# Neural-network predictions (not simulated directly)

We ran ML-r²SCAN on ThMn3Al9 [C2/m, monoclinic] and found that its largest sphere-integrated spin magnetic moment is 2.91 μB.
We ran ML-r²SCAN+rVV10 on NpU3I8O8 [P21, monoclinic] and found that its largest sphere-integrated spin magnetic moment is 1.85 μB.
We ran ML-r²SCAN+rVV10 on Ag2NiVSe4 [P-42m, tetragonal] and found that its largest sphere-integrated spin magnetic moment is 0.85 μB.
We ran ML-r²SCAN+U on CoNi3O6 [Pm-3m, cubic] and found that its largest sphere-integrated spin magnetic moment is 1.52 μB.
When CoRh4Ru [Pmmm] is calculated with ML-r²SCAN, the largest sphere-integrated spin magnetic moment is 2.12 μB.
When NiAu2YO4 [P-3m1, trigonal] is calculated with ML-r²SCAN+U, the largest sphere-integrated spin magnetic moment is 1.47 μB.
We ran ML-r²SCAN+rVV10 on RbCuPaSe3 [P21, monoclinic] and found that its largest sphere-integrated spin magnetic moment is 0.94 μB.
When V7Al45 [C2/m, monoclinic] is calculated with ML-r²SCAN, the largest sphere-integrated spin magnetic moment is 0.78 μB.
When Gd2(CN2)3 [R-3c, rhombohedral] is calculated with ML-r²SCAN, the largest sphere-integrated spin magnetic moment is 6.91 μB.
We ran ML-r²SCAN on GdFe2Co2B [Cmm2] and found that its largest sphere-integrated spin magnetic moment is 6.83 μB.
When USiTe [Im-3, cubic] is calculated with ML-r²SCAN, the largest sphere-integrated spin magnetic moment is 2.11 μB.
When Hf2AlCu3Rh [P-3m1, trigonal] is calculated with ML-r²SCAN, the largest sphere-integrated spin magnetic moment is 0.21 μB.
We ran ML-r²SCAN on Ti5Fe4P4 [I4/m, tetragonal] and found that its largest sphere-integrated spin magnetic moment is 2.28 μB.
We ran ML-r²SCAN on Mg2Ir2Be [P4/mbm, tetragonal] and found that its largest sphere-integrated spin magnetic moment is 0.30 μB.
When Na2MnSnSe4 [Pmn21, orthorhombic] is calculated with ML-r²SCAN+rVV10, the largest sphere-integrated spin magnetic moment is 4.30 μB.
When CaVO(AsO4) [P21, monoclinic] is calculated with ML-r²SCAN, the largest sphere-integrated spin magnetic moment is 1.38 μB.
We ran ML-r²SCAN+rVV10 on CaMn2Ge4PdS12 [P-1] and found that its largest sphere-integrated spin magnetic moment is 4.10 μB.
When Zr4Ni4Ga7 [I4/mmm, tetragonal] is calculated with ML-r²SCAN, the largest sphere-integrated spin magnetic moment is 0.36 μB.
We ran ML-r²SCAN+U+rVV10 on FeO2 [C2/m, monoclinic] and found that its largest sphere-integrated spin magnetic moment is 3.52 μB.
We ran ML-r²SCAN on Ti16Be8Co7Ir [P4/m, tetragonal] and found that its largest sphere-integrated spin magnetic moment is 1.05 μB.
When LiBeLa3FeO8 [Amm2] is calculated with ML-r²SCAN+U, the largest sphere-integrated spin magnetic moment is 3.10 μB.
We ran ML-r²SCAN+rVV10 on LaMnInSe3 [Pnma, orthorhombic] and found that its largest sphere-integrated spin magnetic moment is 4.17 μB.
We ran ML-r²SCAN on Fe3Co3Ni9GeCO3 [P3m1] and found that its largest sphere-integrated spin magnetic moment is 2.96 μB.
When PuAu4B4 [P42/n, tetragonal] is calculated with ML-r²SCAN, the largest sphere-integrated spin magnetic moment is 4.96 μB.
When Al3Zn6Co4B2 [Fmmm] is calculated with ML-r²SCAN, the largest sphere-integrated spin magnetic moment is 0.81 μB.
We ran ML-r²SCAN on AlV16ZnNi3Mo3 [Pm-3m] and found that its largest sphere-integrated spin magnetic moment is 0.62 μB.
We ran ML-r²SCAN+U on BaRaGd4Ni2O10 [P-1] and found that its largest sphere-integrated spin magnetic moment is 6.88 μB.
We ran ML-r²SCAN on Sr5Ge3H7Ru14Pt7 [P21/m, monoclinic] and found that its largest sphere-integrated spin magnetic moment is 0.46 μB.
When SrKIrO6 [C2] is calculated with ML-r²SCAN, the largest sphere-integrated spin magnetic moment is 0.66 μB.
We ran ML-r²SCAN on TlCr3S5 [C2/m, monoclinic] and found that its largest sphere-integrated spin magnetic moment is 2.70 μB.
When Pd4Rh3Ir4 [Immm, orthorhombic] is calculated with ML-r²SCAN, the largest sphere-integrated spin magnetic moment is 0.40 μB.
When Y2Co3IrRu2Pt [P4/nmm, tetragonal] is calculated with ML-r²SCAN, the largest sphere-integrated spin magnetic moment is 1.96 μB.